# Predictions of a model fitted to DFT for real and hypothetical materials (not simulated directly)

Calculations on AlP₃Pt₇Sr₂ in I4̄m2 with ML-r2SCAN yield a lightness in the CIE L*a*b* color space of 77.6.
With ML-r2SCAN, we obtain for Te₂Zn in C2/m a lightness in the CIE L*a*b* color space of 74.3.
Calculations on ScRh2Zn in Fm-3m with ML-r2SCAN yield a lightness in the CIE L*a*b* color space of 76.1.
Calculations on LiLaGe2 in Cmcm with ML-r2SCAN yield a lightness in the CIE L*a*b* color space of 74.0.
Calculations on Ir₂MnSn in I4/mmm with ML-r2SCAN yield a lightness in the CIE L*a*b* color space of 77.2.
With ML-r2SCAN, we obtain for As₂IrSc in Cmcm a lightness in the CIE L*a*b* color space of 75.5.
With ML-r2SCAN, we obtain for Ca₂MgSn₂ in P4/mbm a lightness in the CIE L*a*b* color space of 75.3.
With ML-r2SCAN, we obtain for Sc2Co2Ir in Immm a lightness in the CIE L*a*b* color space of 78.6.
With ML-r2SCAN, we obtain for Pt5Be4Cd in P4/mmm a lightness in the CIE L*a*b* color space of 79.0.
With ML-r2SCAN, we obtain for Cu2ZrGa in Fm-3m a lightness in the CIE L*a*b* color space of 73.7.
With ML-r2SCAN, we obtain for BiCu₃O₆ in Cmmm a lightness in the CIE L*a*b* color space of 69.0.
Calculations on BiIn₅Sn₆ in Immm with ML-r2SCAN yield a lightness in the CIE L*a*b* color space of 93.6.